# Predictions of a model fitted to DFT for possibly hypothetical materials

crystal; theory; remark; Young modulus [GPa]
non-crystalline (TiO₂)₀.₃₆(ZrO₂)₀.₂₉(HfO₂)₀.₂₁(MgO)₀.₁₄; ML-r2SCAN+rVV10; a learned potential made the glass; 133
non-crystalline Si₅₃B₂₃N₂₄ (at.%, density 2.590 g/cm³); ML-r2SCAN+rVV10; a learned potential made the glass; 166
amorphous Ge66Zr18Ta9Si7 oxide; ML-r2SCAN+rVV10; a learned potential made the glass; 61
non-crystalline Si₅₃H₂₅N₂₂ (density 2.088 g/cm³); ML-r2SCAN+rVV10; a learned potential made the glass; 87
non-crystalline (Ta₂O₅)₀.₃₀₈(TiO₂)₀.₃₉₁(Nb₂O₅)₀.₁₉₅(ZrO₂)₀.₁₀₅; ML-r2SCAN+rVV10; a learned potential made the glass; 92
amorphous Fe55Co25B20; ML-r2SCAN; "a learned potential made the glass; the modulus is about 15% above a fully relaxed glass's"; 177
non-crystalline Si₉₀P₁₀ (at.%); ML-r2SCAN; "a learned potential made the glass; the modulus is about 15% above a fully relaxed glass's"; 97
amorphous W54N38H8 at 3.092 g/cm³; ML-r2SCAN+rVV10; a learned potential made the glass; 438
amorphous Hf75Nb23Bi2 oxide; ML-r2SCAN+rVV10; a learned potential made the glass; 131
amorphous Sc11Te53S36; ML-r2SCAN+rVV10; a learned potential made the glass; 22.1
a-Co₄₉Sn₂₁Fe₂₀Mg₁₀ (at.%); ML-r2SCAN; "a learned potential made the glass; the modulus is about 15% above a fully relaxed glass's"; 103
amorphous Ta62Ti27Si11 oxide; ML-r2SCAN+rVV10; a learned potential made the glass; 92
non-crystalline (SiO₂)₀.₇₂₆(Na₂O)₀.₁₉₇(Al₂O₃)₀.₀₇₆; ML-r2SCAN+rVV10; a learned potential made the glass; 57
non-crystalline Si₀.₆₂Na₀.₃₈O₀.₄₄N₀.₆₆; ML-r2SCAN+rVV10; a learned potential made the glass; 107
non-crystalline Si₄₇C₅₃ (at.%, density 2.342 g/cm³); ML-r2SCAN+rVV10; a learned potential made the glass; 198
a-Ti₅₂Ga₂₂Sc₁₉B₇ (at.%); ML-r2SCAN; "a learned potential made the glass; the modulus is about 15% above a fully relaxed glass's"; 96